Estimates, from a fitted model

compound | ML-estimated bandgap [electronvolts]
Fe2K2O12Te3: 2.43
Fe4.9Cd0.1Sb3S3: 0.35
Cs2SnBr4.99Cl1.01: 3.21
Ce5Zn0.3165Co6.0135S7O4: 0.63
Cs2.9Ba0.1Bi: 0.64
Ag2CuPS4: 2.44
Si2.55C0.45N4: 5.46
Sr3Bi1.06N0.485Cl0.485O0.05: 0.99
Ag3SBr0.48I0.52: 1.02
BiMn2O6P: 3.11
Mg0.3In0.7P0.23Se0.77: 1.61
Al2K2S6Si: 3.98
Bi3InS6: 1.21
Cr4O3: 1.24
AgCrSeTe: 0.28
FeSe0.86S0.14 [P4/nmm]: 0.74
LaSe4V: 0.85
InAg0.35Cu1.4Sb5.75Se11: 0.85
CdP0.3Nb0.7O3 [Pnma, no. 62]: 3.41
Hg0.9Zn0.1S: 1.29
Al0.4ZnGa1.6O4: 4.84
NaPbS15Sb9: 1.48
O5RbTiV: 2.46
Ga4S9SbTm: 2.41